Surrogate-model predictions for materials that may not exist (not calculations):

## ordered SnTe0.5S0.5 (I-43m)
ML-r²SCAN results
average lattice thermal conductivity κ_L at room temperature without isotope scattering (Boltzmann transport equation, r2SCAN): 0.98 W m-1 K-1